Machine-learning estimates, not calculations

ML-estimated r2SCAN+rVV10 predicts that the Cu(100)/hexagonal Co(0001) interface has an ideal work of separation (W_sep) of 3.54 J/m2.